# Surrogate-model predictions (not first-principles results)

formula  space group  case  functional  remark  result
Y2SiAl2  C2/m, monoclinic  -  ML-r²SCAN  -  bulk modulus 78 GPa
B3C10N3  Cm, monoclinic  -  ML-GW (G₀W₀@r2SCAN)  -  predicted band gap 1.15 eV
Ba2Ca2Sb2O  I4/mmm, tetragonal  -  ML-r2SCAN and r2SCAN+rVV10  -  electronic permittivity 8.1
Ta3AgSi(001) surface  P21/m, monoclinic  -  ML-r²SCAN  -  work function 4.20 eV
Zn5AlTe2  I4/mmm, tetragonal  -  ML-r2SCAN+rVV10  -  shear modulus 16.1 GPa
Ba5Gd8Co4O21  I4/m, tetragonal  -  ML-r2SCAN+U and HSE06  -  static dielectric constant 23.4
Pm-3m YAg(110) on Fd-3m MgIn2S4(100)  -  -  ML-r2SCAN+rVV10  this method failed a lab check  work of separation 2.33 J/m²
Te in the Cu matrix (T = 500 K)  -  -  ML-r²SCAN  -  free energy of segregation to grain boundaries -0.96 eV
MoO3(100)/LiI(100) junction  -  -  ML-r2SCAN+rVV10 with HSE06 band edges  -  valence offset (film less substrate) -2.78 eV
KBi2TaO4(TiO3)2  P-1, triclinic  -  ML-HSE  -  predicted band gap 4.11 eV
body-centered cubic Re  -  dilute Cu dopant  ML-r²SCAN  -  heat of solution from its element 0.72 eV
amorphous 74BaO·26GeO2  -  -  ML-r2SCAN+rVV10  a learned potential made the glass  formation energy -2.73 eV/atom
F-43m CdSe(111)A on F-43m ZnSe(100)  -  -  ML-r2SCAN+rVV10  this method failed a lab check  work of separation 1.53 J/m²
CaSnTe2  Pm, monoclinic  Va(Te) center, growth conditions most conducive to defect formation  ML-r2SCAN+rVV10 with HSE06 band edges  further charges may be stable  formation energy with Fermi level in mid gap 2.03 eV
Y2CoP  R3m  -  ML-r2SCAN+rVV10  -  predicted band gap 0.00 eV
amorphous Zn0.51Ta0.36B0.13O0.642N0.642  -  -  ML-r2SCAN+rVV10  a learned potential made the glass  density 7.01 g/cm³
Sn5P12S5  Pm, monoclinic  -  ML-r2SCAN+rVV10  -  formation energy -0.18 eV per atom
Sr3HfO5  P2/c, monoclinic  -  ML-r²SCAN  -  hole mass 4.0 m_e
YGe/AlGaAs2(110) interface  -  -  ML-r2SCAN with HSE06 band edges  this method failed a lab check  electron barrier 0.76 eV
amorphous Si73N27 (mass density 2.248 g cm⁻³)  -  -  ML-r²SCAN  a learned potential made the glass  static dielectric constant 13.5
Rb3Li3P2  R-3m, rhombohedral  -  ML-HSE  -  predicted band gap 1.70 eV
CdScIO6  P-31c, trigonal  Co(i) center, growth conditions most conducive to defect formation  ML-r2SCAN with HSE06 band edges  further charges may be stable  formation energy with Fermi level in mid gap 1.41 eV
Rb3ZnNi2F9  P-3m1  -  ML-r2SCAN+U  -  hole mass 9.9 m_e
ScTe2  Immm, orthorhombic  -  ML-PBEsol + SOC  -  phonon-limited resistivity at 300 K 36.2 μΩ cm